Machine-learning estimates for possibly hypothetical materials.

Ta₆Si₂B (P6̄2m) / ML-r2SCAN / intraband plasma frequency 3.50 eV
ZnVF₆ (R3̄) / ML-r2SCAN / shear modulus G 28.7 GPa
LaCo₂InSi (P4/nmm) / ML-r2SCAN / incompressibility 96 GPa
Li₂HgI₄ (P4̄2m) / ML-r2SCAN and r2SCAN+rVV10 / clamped-ion dielectric permittivity ε(∞) 4.01